{"formula": "Pnma Co2Si (101) contact to Pmmm KAuO2 (011)", "xc": "ML-r2SCAN+rVV10 with HSE06 band edges", "remark": "this method failed a lab check", "electron barrier [eV]": 1.0}
{"formula": "NbTa2Hf3N3O9", "sg": "Pbca, No. 61", "xc": "ML-r2SCAN, quasi-harmonic to first order", "mean linear thermal expansion at 300 K by r2SCAN [10⁻⁶/K]": 5}
{"formula": "CaCdBe(SO4)F4", "sg": "Amm2", "case": "(100) surface", "xc": "ML-r2SCAN", "ionization potential [eV]": 8.2}
{"formula": "Mn5Ge4O18", "sg": "P-421m", "case": "(211) surface", "xc": "ML-r2SCAN+U", "ionization potential [eV]": 7.2}
{"formula": "Ra2Nb2O7 (radium niobium oxide)", "sg": "Cmcm, No. 63", "case": "(010) face", "xc": "ML-r2SCAN", "ionization potential [eV]": 7.2}
{"formula": "CsYMgSe3 (cesium yttrium magnesium selenide)", "sg": "Cmcm, No. 63", "case": "Y_i", "xc": "ML-r2SCAN with HSE06 band edges", "remark": "further charges may be stable", "transition level above valence band (+1/0) [eV]": 3.1}
{"formula": "bcc Cr", "case": "single arsenic impurity atom", "xc": "ML-r2SCAN", "heat of solution from its element [eV]": 0.5}
{"formula": "BiAg3Sb6Te3Se9", "sg": "R3, No. 146", "xc": "ML-r2SCAN", "predicted band gap [eV]": 0.6}
{"formula": "Ni2CoBr6 (nickel cobalt bromide)", "sg": "Fdd2, No. 43", "xc": "ML-r2SCAN+U+rVV10", "energy of formation [eV per atom]": -0.6}
{"formula": "manganese in hexagonal close-packed cobalt at 600 K", "xc": "ML-r2SCAN", "free energy of segregation to grain boundaries [eV]": -0.2}
{"formula": "ZrAu8 intermetallic", "sg": "I4/mmm, No. 139", "xc": "ML-r2SCAN", "plasma frequency [eV]": 4.8}
{"formula": "Li2CrTiO4", "sg": "Pnma", "xc": "ML-r2SCAN+U", "mean electron mass [electron masses]": 2.3}
{"formula": "amorphous (Hf0.86Si0.14)O2", "xc": "ML-r2SCAN+rVV10", "remark": "a learned potential made the glass", "density [g/cm³]": 8.5}
{"formula": "ordered In0.2Ga0.8P", "sg": "R3m, No. 160", "case": "paired Ga-on-In and In-on-Ga antisites, charge: 0", "xc": "ML-r2SCAN+rVV10", "energy to exchange two nearby atoms [eV]": -0.3}
{"formula": "SrCaMgP2 (strontium calcium magnesium phosphide)", "sg": "Cmc2_1, No. 36", "case": "H_i", "xc": "an ML model of the study of a defect (r2SCAN+rVV10, against HSE06's band edges)", "remark": "further charges may be stable", "defect's formation energy in mid-gap, under the growth that favours it [eV]": 1.1}
{"formula": "HfCo3B2 (hafnium cobalt boride)", "sg": "P6/mmm, No. 191", "case": "(10-12) face", "xc": "ML-RPBE", "adsorption energy of N by RPBE [eV]": -1.2}